Neural-network predictions for possibly hypothetical materials (not simulated directly)

Within ML-r2SCAN+rVV10, a (101)-oriented surface of Ca2Mn2VSnS7 [P-4] (from the bulk band edges) is found to have an ionization energy of 4.87 eV. The (20-1) surface of Bi3InPb2Se8 [C2/m] (from the bulk band edges) was studied in ML-r2SCAN+rVV10, where its ionization energy equals 5.02 eV. Within ML-r2SCAN+rVV10, a (10-1)-oriented surface of Cs2Hg3Ge2Se8 [C2] (from the bulk band edges) is found to have an ionization energy of 5.36 eV. The (103) surface of B2CSe [I-42d] (from the bulk band edges) was studied in ML-r2SCAN, where its ionization energy equals 5.37 eV. The (10-1) surface of CsAuGeSe3 [C2/m] (from the bulk band edges) was studied in ML-r2SCAN, where its ionization energy equals 4.96 eV. A (100)-oriented surface of Cr(NbF4)2 [C2/c] (from the bulk band edges) was studied in ML-HSE06, where its ionization energy equals 5.54 eV. Within ML-HSE06, a (100)-oriented surface of BiSc7Te12 (bismuth scandium telluride) [C2/m] (from the bulk band edges) is found to have an ionization energy of 5.02 eV. A (10-11)-oriented surface of ScRhO3 (scandium rhodium oxide) [R-3] (from the bulk band edges) was studied in ML-r2SCAN, where its ionization energy equals 5.25 eV. The (010) surface of Ge2O3 [P21/c] (from the bulk band edges) was studied in ML-HSE06, where its ionization energy equals 6.54 eV. A (100)-oriented surface of BaSi2 (barium silicide) [Pnma] (from the bulk band edges) was studied in ML-r2SCAN, where its ionization energy equals 3.06 eV. Within ML-r2SCAN, a (120)-oriented surface of BaSrZr2SeS5 [Pmc21] (from the bulk band edges) is found to have an ionization energy of 5.72 eV. The (010) surface of Mg4SiN4 [P21/c] (from the bulk band edges) was studied in ML-r2SCAN, where its ionization energy equals 4.44 eV. Within ML-r2SCAN, a (130)-oriented surface of AlVO4 (aluminum vanadium oxide) [Cmcm] (from the bulk band edges) is found to have an ionization energy of 8.46 eV. The (001) surface of Y2O2(SO4) [I-42m] (from the bulk band edges) was studied in ML-r2SCAN, where its ionization energy equals 6.91 eV. Within ML-r2SCAN+rVV10, a (010)-oriented surface of ordered Zn0.5Cd0.5O [Pna21] (from the bulk band edges) is found to have an ionization energy of 5.98 eV. A (0001)-oriented surface of Na2RaBa2HgAs2S2 [P-3m1] (from the bulk band edges) was studied in ML-r2SCAN+rVV10, where its ionization energy equals 2.94 eV. Within ML-HSE06, a (101)-oriented surface of TeO3 [P4/nmm] (from the bulk band edges) is found to have an ionization energy of 9.60 eV. A (01-11)-oriented surface of Yb2O2(HfN2) [P-3m1] (from the bulk band edges) was studied in ML-r2SCAN, where its ionization energy equals 4.31 eV. Within ML-HSE06, a (01-12)-oriented surface of BaTa2V2O11 (barium tantalum vanadium oxide) [R-3m] (from the bulk band edges) is found to have an ionization energy of 9.87 eV. Within ML-HSE06, the (310) surface of BaCaSiS4 [P21/m] (from the bulk band edges) is found to have an ionization energy of 5.51 eV. Within ML-HSE06, the (110) surface of SrIn4Se7 [Pmn21] (from the bulk band edges) is found to have an ionization energy of 6.39 eV. A (010)-oriented surface of CaY2PtOF10 [P-1] (from the bulk band edges) was studied in ML-r2SCAN, where its ionization energy equals 7.72 eV. Within ML-HSE06, a (110)-oriented surface of Ag3Mg2SbO6 [C2/m] (from the bulk band edges) is found to have an ionization energy of 5.97 eV. The (110) surface of Zn2Co3O8 [C2/m] (from the bulk band edges) was studied in ML-r2SCAN+U, where its ionization energy equals 6.80 eV.